Calculated results with some random noise added

| crystal | space group | case | functional | remark | result |
|---|---|---|---|---|---|
| bulk 2H-MoS2 | - | Cl on S's site next to a vacancy of S | approximate HSE06 | - | binding energy with pair and constituents neutral 0.37 eV |
| rhombohedral perovskite LaAlO3 | - | Ca on La's site next to interstitial H | approximate HSE06 | - | +1/0 charge-state transition energy above the VBM 0.24 eV |
| silicon | - | In on Si's site next to interstitial O | approximate HSE06 | - | E(+1/0) − E_VBM -0.16 eV |
| zinc-blende CdTe | - | Cu substituting Cd and migrating via a Cd vacancy, q = -3 | approximate r2SCAN | The guest and the vacancy have formal charges of one sign, so they may repel, and be kept together only by the definition | energy barrier for diffusion (excluding formation) (in all three dimensions) 0.99 eV |
| zinc-blende AlAs | - | mobile interstitial Au, q = +1 | approximate HSE06 | - | hopping barrier for long-range diffusion (in all three dimensions) 0.25 eV |
| HfO2 | Pca21 | complex of the oxygen vacancy and a vacant oxygen site | approximate HSE06 | - | equilibrium binding energy at the host's own trapped hole's level -0.27 eV |
| baddeleyite (ZrO2) | - | 1NN complex of a single F interstitial with Nb at a site normally held by Zr | approximate HSE06 | Nb_Zr–F_i can rearrange into a lower defect; the host may rearrange around F_i(0); F_i can rearrange into a lower defect | binding energy (positive if they attract) (between neutral defects) 3.33 eV |
| orthorhombic Si2N2O | - | P substituting for Si and substitutional P on the Si site on neighbouring sites | approximate HSE06 | some electrons of P_Si–P_Si(-4) may be the host's own; P_Si–P_Si(-4) may not be converged | transition level above valence band (-2/-4) 5.98 eV |
| 4H-SiC | - | O on C's site next to interstitial O | approximate HSE06 | - | ε(+2/0) − E_V 0.47 eV |
| bixbyite In2O3 | - | C on O's site next to W on In's site | approximate HSE06 | C_O–W_In(+7) has rearranged away from the named sites; the host may rearrange around C_O–W_In(+7); C_O–W_In(+7) may not be converged; the host may rearrange around C_O(+4); a level of C_O–W_In may be missing | binding energy (positive if they attract) (C_O(+4) + W_In(+3) → C_O–W_In(+7)) -4.07 eV |
| hafnon, HfSiO4 | - | N on the O sublattice immediately neighbouring Si on the Hf sublattice | approximate HSE06 | - | transition level above valence band (-1/-2) 5.15 eV |
| WSe2 | P63/mmc | Ti interstitial [+1], bulk 2H, unpaired electrons: 3 | approximate r2SCAN | - | hopping barrier for long-range diffusion (within the (0 0 1) plane) 0.58 eV |
| zinc-blende GaAs | - | substitutional Ga on the As site with H at an interstitial site as its nearest neighbour | approximate HSE06 | - | +1/0 level relative to the VBM 0.18 eV |
| low quartz (SiO2) | - | Si vacancy beside a missing O atom | approximate HSE06 | - | binding energy at E_F = mid-gap 5.04 eV |
| zinc-blende InP | - | diffusing Hf interstitials in charge state +4 | approximate r2SCAN | - | diffusion barrier (in all three dimensions) 2.1 eV |
| hexagonal GaN | - | Li atom at an interstitial site beside an As atom occupying a N site | approximate HSE06 | - | stabilization energy of the pair in As_N(+1) + Li_i(+1) → As_N–Li_i(+2) 0.14 eV |